compound & symmetry & method & elastic constant C11 [GPa] \\
\hline
CuO6OsPb2 & No. 87 & ML-DFT (r2SCAN) & 196 \\